We used a machine-learned model to estimate what the named method would give for every value below; these are not calculations or measurements. Some random noise has been added.

The surrogate hybrid DFT (HSE06) prediction for the complex binding energy (isolated defects minus complex) for neutral defects of a C–Al defect pair (C$_\text{N}$–Al$_\text{i}$) in h-BN (P6$_{3}$/mmc, no. 194) is about 5.0 eV.
Note on a complex of an As substitutional on In and vanadium in an interstitial position in IGZO (InGaZnO$_{4}$) (P2/m, ordered arrangement of the alloy atoms): binding energy of the complex (neutral defects, isolated defects minus complex) with surrogate hybrid DFT (HSE06) is 2.0 eV.
Next is the Ag(001)/MoO2(100) interface with N at a dose of 3.7e14 cm^-2 (remark: this method has passed no lab check, and failed one on pairs that react), where surrogate r2SCAN+rVV10 puts the relaxed adhesion energy (work per area to split the interface, minimized over which surface keeps the impurity) at 1.15 J m-2.
The surrogate hybrid DFT (HSE06) data give the binding energy (neutral defects, positive = bound) for the manganese-iron pair (Mn_{i}–Fe_{i}) in HfSiO4 (hafnium silicate) (I41/amd) as about 0.2 eV.
For a pair made of H on a lattice site and an O interstitial defect (H_Ge–O_i) in diamond-cubic Ge, we find the surrogate hybrid DFT (HSE06) binding energy of the complex for neutral pair from neutral constituents (energy released on pairing) to be 1.6 eV.
Checked the surrogate hybrid DFT (HSE06) E$_{b}$ (neutral defects, positive if bound) for the complex formed by a Pt interstitial and W at a substitutional site in Si-I and got 1.48 eV.
If surrogate hybrid DFT (HSE06) is used for the Cu<sub>Si</sub>–B<sub>Si</sub> pair in zinc-blende SiGe (F-43m, no. 216, alloy with ordered site occupancy), the resulting binding energy (positive if they attract) (between neutral defects) is 0.30 eV.
For the binding energy (positive if they attract) (between neutral defects) of cobalt incorporated on the silicon sublattice paired with fluorine at an interstitial site in sinoite (disilicon dinitride oxide), surrogate hybrid DFT (HSE06) yields 2.0 eV.
Entry for a Ga_Ge-Zr_Ge pair in Ge: surrogate hybrid DFT (HSE06) binding energy E_b for neutral pair from neutral constituents (isolated defects minus complex) = 0.03 eV.
The surrogate hybrid DFT (HSE06) data give the binding energy (energy released when two neutral defects form a neutral pair) for the Se_S substitutional defect paired with one Hf atom adsorbed on the sheet at nearest-neighbour distance in ML WS2 as -0.5 eV.
This section concerns Y(0001)/Ta-terminated Ta2B(001) with Mn at a coverage of 1.33 ML between film and substrate (remark: this method has passed no lab check, and failed one on pairs that react), whose film-substrate work of separation (including relaxation, with the impurity remaining on the surface where it is more stable) in surrogate r2SCAN+rVV10 is about 4.1 J m-2.
